In2SnN2 (P63/mmc)
functional: ML-DFT (r2SCAN)
DOS at the Fermi level: 0.185 per eV per atom